Estimated by a model fitted to DFT

Compound & Functional & Remark & Result \\
\hline
Os(0001) in contact with tungsten carbide-type MoC(10−11) & ML-predicted r²SCAN+rVV10 & this method has passed no lab check, and failed one on pairs that react & interfacial cleavage energy 4.8 J/m2 \\
cubic ZrB12(100)/cubic ThP(100) interface & ML-predicted r²SCAN+rVV10 & - & work of separation (WoS) 2.38 J/m2 \\
Cmcm Zr3AlN(001) on P63mc InN(11-20) & ML-predicted r²SCAN+rVV10 & this method failed a lab check: work of separation & work of separation (WoS) 3.22 J/m2 \\
cubic TaC(100)/cubic LaAlO3(110) interface & ML-predicted r²SCAN+rVV10 & this method failed a lab check: work of separation & work of separation (WoS) 1.55 J/m2 \\
Ag(001) on LaB6(111) (calcium hexaboride structure) & ML-predicted r²SCAN+rVV10 & this method has passed no lab check, and failed one on pairs that react & interfacial cleavage energy 1.37 J/m2 \\
F-43m BAs(111)B on I41/a BaAu2O4(101) & ML-predicted r²SCAN+rVV10 & - & work of separation (WoS) 3.53 J/m2 \\
Pnma SrRuO3(010) on Fm-3m SrO(100) & ML-predicted r²SCAN+rVV10 & this method failed a lab check: work of separation & work of separation (WoS) 1.38 J/m2 \\
hexagonal BaAg5(10-10)/tetragonal Y2BiO2(103) interface & ML-predicted r²SCAN+rVV10 & - & work of separation (WoS) 1 J/m2 \\
tetragonal MoO2(001)/cubic GeTe(111) interface & ML-predicted r²SCAN+rVV10 & this method failed a lab check: work of separation & work of separation (WoS) 1.03 J/m2 \\
I41md TaAs(103) on P4/mbm YB4(100) & ML-predicted r²SCAN+rVV10 & - & work of separation (WoS) 1.97 J/m2 \\
Pm-3m NbIr3(100) on P63/mmc Pt2Si3(10-10) & ML-predicted r²SCAN+rVV10 & - & work of separation (WoS) 4.37 J/m2 \\
cubic HoRh(100)/orthorhombic Zn2SnO4(010) [spinel (110)] interface & ML-predicted r²SCAN+rVV10 & this method failed a lab check: work of separation & work of separation (WoS) 3.99 J/m2 \\